Machine-learning estimates, not calculations

P63/mcm Sc5Ge3(10-10) on Pm-3m ScAl3(100) | ML-predicted r²SCAN+rVV10 | work of separation (WoS) 2.48 J m⁻²
Ti5Te4(100) grown on copper aluminum disulfide (110) | ML-predicted r²SCAN+rVV10 (remark: this method failed a lab check: work of separation) | work of separation (WoS) 0.62 J m⁻²
tantalum dioxide (100) grown on cubic zirconia(110) | ML-predicted r²SCAN+rVV10 (remark: this method failed a lab check: work of separation) | work of separation (WoS) 1.83 J m⁻²
cadmium(10-11) grown on TbHg(110) | ML-predicted r²SCAN+rVV10 | work of separation (WoS) 1.75 J m⁻²